ML-r2SCAN+rVV10 gives Ba<sub>2</sub>BrClF<sub>2</sub> in #99 (T/K = 300) a lattice thermal conductivity κ<sub>L</sub> of 2.54 W m⁻¹ K⁻¹.